ML-r2SCAN+rVV10 gives CrVO2(OH)2 in Pmn21 a me* of 3.4 m0.

ML-r2SCAN+rVV10 predicts that a (103)-oriented Be6InGa2Cu3Se12 surface in I-42d (from the bulk band edges) has an ionization potential of 5.27 eV.

ML-r2SCAN gives a (100)-oriented Fe2AlVO6 surface in Pna2_1 a surface energy of 1.19 J m-2.

ML-r2SCAN+rVV10 with HSE06 band edges gives a film of TaS2(0001) on SnO(001) (remark: this method failed a lab check) a Schottky barrier height for electrons of 0.33 eV.